GaAs/a-Al0.6Si0.4O1.7 interface | ML-r2SCAN with hybrid band edges (remark: a learned potential made the glass; this method failed a lab check) | electron injection barrier 3.06 eV
InGaP2/a-Si0.8Ta0.2O1.53N0.38 interface | ML-r2SCAN with hybrid band edges (remark: a learned potential made the glass; this method failed a lab check) | electron injection barrier 2.32 eV
GaN/a-In0.5Tm0.5O1.29N0.14 interface | ML-r2SCAN with hybrid band edges (remark: a learned potential made the glass; this method failed a lab check; 4f levels left out) | electron injection barrier -0.59 eV
amorphous Al0.5Y0.5O1.09N0.27 on 4H-SiC | ML-r2SCAN with hybrid band edges (remark: a learned potential made the glass; this method failed a lab check) | electron injection barrier 0.45 eV
single-layer MoTe2/a-Sc0.6Al0.4O1.5 interface | ML-r2SCAN with hybrid band edges (remark: a learned potential made the glass; this method failed a lab check) | electron injection barrier 2.14 eV
single-layer WSe2/a-Zr0.7Al0.3O1.13N0.48 interface | ML-r2SCAN with hybrid band edges (remark: a learned potential made the glass; this method failed a lab check) | electron injection barrier 0.94 eV
single-layer MoSe2/a-Al2Be2O5 interface | ML-r2SCAN with hybrid band edges (remark: a learned potential made the glass; this method failed a lab check) | electron injection barrier 2.50 eV
GaN/a-Y0.7Al0.3O1.09N0.27 interface | ML-r2SCAN with hybrid band edges (remark: a learned potential made the glass; this method failed a lab check) | electron injection barrier 1.36 eV
GaP/a-Ta0.9Sr0.1O2.35 interface | ML-r2SCAN with hybrid band edges (remark: a learned potential made the glass; this method failed a lab check) | electron injection barrier 0.74 eV
4H-SiC/a-La0.8Nb0.2O1.7 interface | ML-r2SCAN with hybrid band edges (remark: a learned potential made the glass; this method failed a lab check) | electron injection barrier 0.13 eV
Si/a-Al0.7Ba0.3O1.35 interface | ML-r2SCAN with hybrid band edges (remark: a learned potential made the glass; this method failed a lab check) | electron injection barrier 1.65 eV
4H-SiC/a-Zn0.6Hf0.4O1.4 interface | ML-r2SCAN with hybrid band edges (remark: a learned potential made the glass; this method failed a lab check) | electron injection barrier -0.51 eV
4H-SiC/a-Hf0.8Ti0.2O1.71N0.19 interface | ML-r2SCAN with hybrid band edges (remark: a learned potential made the glass; this method failed a lab check) | electron injection barrier 0.15 eV
InP/a-Ti0.9Si0.1O2 interface | ML-r2SCAN with hybrid band edges (remark: a learned potential made the glass; this method failed a lab check) | electron injection barrier 1.36 eV
SiGe/a-SiO1.22N0.52 interface | ML-r2SCAN with hybrid band edges (remark: a learned potential made the glass; this method failed a lab check) | electron injection barrier 3.07 eV
GaN/a-Ti0.8In0.2O1.38N0.35 interface | ML-r2SCAN with hybrid band edges (remark: a learned potential made the glass; this method failed a lab check) | electron injection barrier 0.15 eV
GaN/a-As0.7In0.3O2.2 interface | ML-r2SCAN with hybrid band edges (remark: a learned potential made the glass; this method failed a lab check) | electron injection barrier 0.25 eV
Si/a-Hf0.9Ti0.1O2 interface | ML-r2SCAN with hybrid band edges (remark: a learned potential made the glass; this method failed a lab check) | electron injection barrier 1.16 eV
GaN/a-Ca0.7Hf0.3O1.3 interface | ML-r2SCAN with hybrid band edges (remark: a learned potential made the glass; this method failed a lab check) | electron injection barrier 1.48 eV
amorphous Si0.7Y0.3O1.85 on GaAs | ML-r2SCAN with hybrid band edges (remark: a learned potential made the glass; this method failed a lab check) | electron injection barrier 3.12 eV
Si3Ge/a-Si0.6Hf0.4S1.71N0.19 interface | ML-r2SCAN with hybrid band edges (remark: a learned potential made the glass; this method failed a lab check) | electron injection barrier 1.54 eV
amorphous Sb0.9Al0.1O1.75Y0.44 on Si | ML-r2SCAN with hybrid band edges (remark: a learned potential made the glass; this method failed a lab check) | electron injection barrier 0.67 eV
4H-SiC/a-Al0.8Dy0.2O2.06N0.23 interface | ML-r2SCAN with hybrid band edges (remark: a learned potential made the glass; this method failed a lab check; 4f levels left out) | electron injection barrier 0.97 eV
single-layer MoS2/a-Hf0.8Zr0.2O2 interface | ML-r2SCAN with hybrid band edges (remark: a learned potential made the glass; this method failed a lab check) | electron injection barrier 2.22 eV